At the ML-RPBE level, the (100) face of FeIrP (Pnma) shows an adsorption energy of N by RPBE of 0.28 eV.

According to ML-RPBE, the (110) surface of Ti7Tc16Bi8As (Fmmm) has an adsorption energy of COOH by RPBE of -1.27 eV.

At the ML-RPBE level, the (100) face of Mg3In3W4O8 (P2_1/m) shows an adsorption energy of N by RPBE of 0.96 eV.

According to an ML model of the study of adsorption in HSE06+D4 (starting from r2SCAN+D4's structures), the (10-10) surface of P3Se4 (P63/m) has an adsorption energy of CO by HSE06+D4 of -0.26 eV.